Estimated by a model fitted to DFT

Crystal, Theory, Remark, Work of separation [J/m²]
Cr(110)/ScB2(10−11) (aluminium diboride type) stack, ML-r²SCAN+rVV10, "this method has passed no lab check, and failed one on pairs that react", 3.72
NbRh3(100) (Pm-3m)/Ta2Se(001) (P4/nmm) interface, ML-r²SCAN+rVV10, -, 1.68
CaTe(100) (Fm-3m)/CsO(010) (Immm) interface, ML-r²SCAN+rVV10, -, 0.55
CuTe(001) (Pmmn)/Nb5Se4(100) (I4/m) interface, ML-r²SCAN+rVV10, -, 0.18
R-3m B6P(10-11) on P42/mnm MnO2(100), ML-r²SCAN+rVV10, -, 3.27
NiS(11-20) (R3m)/Ga2Se3(010) (Cc) interface, ML-r²SCAN+rVV10, this method failed a lab check: work of separation, 0.94
SnSe(010) (Cmcm)/SrAgP(10-10) (P6_3/mmc) interface, ML-r²SCAN+rVV10, -, 0.64
NaCl(110) (Fm-3m)/SrMoO4(001) (I4_1/a) interface, ML-r²SCAN+rVV10, -, 0.46